Machine-learning estimates, not calculations

We ran surrogate HSE06 on Sc substituting for Hf immediately neighbouring Be at a site normally held by Hf in HfZrO4 (space group Pc) (an ordered alloy) and found that its binding energy associated with Be_Hf(+1) + Sc_Hf(-1) → Be_Hf–Sc_Hf(0) is 0.99 eV.
We ran ML-predicted HSE06 on F on O's site next to interstitial Fe in monoclinic ZrO2 (space group P21/c) and found that its pair binding energy at total charge +4 is -0.58 eV.
We ran ML-estimated HSE06 on the S-on-C substitution immediately neighbouring As substituting for C in 4H-SiC and found that its binding energy in the neutral charge state is -0.01 eV.
We ran ML-HSE06 on the Be-on-Ga substitution immediately neighbouring one N atom in an interstitial position in β-Ga2O3 (space group C2/m) (remark: shallow levels aren't counted) and found that its ε(+1/0) above the valence band maximum is 2.09 eV.
We ran ML-predicted HSE06 on one Se atom in place of a host O atom and a single O interstitial on neighbouring sites in bixbyite In2O3 (remark: shallow levels aren't counted) and found that its position of the +2/0 level above the VBM is 1.84 eV.
We ran estimated HSE06 on the Sr_Ga-N_i complex in wurtzite GaN (remark: shallow levels aren't counted) and found that its transition level below conduction band (-1/-2) is 0.03 eV.
When one Li atom in an interstitial position as a nearest neighbour of a single Si atom replacing Sn in α-SnO (space group P4/nmm) is calculated with surrogate HSE06, the binding energy (positive if they attract) (between neutral defects) is 0.21 eV.
We ran ML-estimated HSE06 on substitutional P on the Si sublattice beside substitutional Ca on the Si sublattice in sinoite (Si2N2O) and found that its binding energy (attraction positive) for Ca_Si(-2) + P_Si(+1) → Ca_Si–P_Si(-1) is 2 eV.